# Learned estimates of DFT results for possibly hypothetical materials (not first-principles results)

[ML-PBEsol] ZrAgSb2 (space group Pmmn): resistivity ρ at 300 K = 32.1 micro-ohm cm
[ML-r²SCAN+rVV10] K₃Al₁₂O₄C₁₀ (space group P4̄2m): formation enthalpy = -0.87 eV per atom
[ML-HSE06] BaSrErSbO₆ (space group R3): formation enthalpy = -2.76 eV per atom
[ML-r2SCAN] La₃Eu₃ThSi₆Pt₆ (space group P3̄m1): K_0 = 93 GPa
[ML-r²SCAN+U] SrMnWO6 (space group P312), at 300 K: lattice thermal conductivity κ_pure of isotopically pure material = 5.2 W/m-K
[ML-RPBE] Rb6AlNi2Pd6 (space group R-3m), (0001) surface: S adsorption energy (RPBE) = -1.47 eV
[ML-r2SCAN] Be₂CdS₃ (space group P3̄m1), (101̄2) face: E_vac − E_VBM = 6.09 eV
[ML-r2SCAN] LaMn₂Pd₉ (space group P4/mmm), (203) face: surface energy γ = 1.44 J m⁻²
[ML-HSE06] AgZn₂AlS₄ (space group I4̄2m), substitutional Sr impurity at the Ag site (remark: further charges may be stable): E(+/0) - E_VBM = 3.11 eV
[an ML model of the study of adsorption in HSE06 (starting from r²SCAN's structures)] ZrNiGa (space group P6̄2c), (112̄2) face: adsorption energy E_ads of H₂O calculated with the HSE06 hybrid functional = -1.02 eV
[ML-r2SCAN] Ta₂O₃(SeO₃)₂ (space group P2₁/c): CBM effective mass = 2.16 m0
[ML-r2SCAN] Ca₈Ce₃Zn₉Cu₆Au₂ (space group P4mm): plasma frequency = 2.68 eV
[ML-RPBE] RhYSb (space group P2₁/c), (010) face: work function φ = 3.62 eV
[ML-r2SCAN] CaTbNpVPdO₁₀ (space group P1̄): r2SCAN high-frequency relative permittivity = 5.10
[ML-r²SCAN+D3] As₆₂Ge₁₆Se₁₅Te₇ glass (remark: a learned potential made the glass): per-atom formation energy = 0.05 eV per atom
[ML-r2SCAN] Ca₅Si₃ (space group I4/mcm): α_V/3 at 300 K = 14.2 ×10⁻⁶ K⁻¹